# Output of a DFT surrogate for real and hypothetical materials (not calculations)

Calculations on Zn2IrCa2 (C2/m) with ML-r2SCAN meta-GGA yield an energy of formation of -0.41 eV/atom. With an ML model of a dielectric-dependent hybrid+SOC, we obtain for Sr0.5Pb0.5Zr0.75Ti0.25O3/CaSnO3 on SrTiO3(001) (remark: this method failed a lab check) a hole barrier from the first layer into the second of 1.83 eV.